Values estimated by a neural network for known or invented materials (not first-principles results).

[ML-r²SCAN] Bi2 Br1 Er1 O4 (P4/mmm, no. 123): shear modulus = 43.3 GPa